Estimated by a model fitted to DFT

Task: estimate the surrogate r2SCAN+rVV10 result for body-centered tetragonal In(001) grown on hexagonal ScB2(10-11).
Answer: separation work 1.7 J m-2